Surrogate-model predictions

Q: What does estimated r²SCAN+rVV10 give for the hexagonal Pt2B(0001)/face-centered cubic Al(111) interface?
A: The work of separation is 3.64 J/m².

Q: What does estimated r²SCAN+rVV10 give for the orthorhombic V6Si5(011)/Mn5Si3-type Ti5Si3(10-11) interface?
A: The work of separation is 4.14 J/m².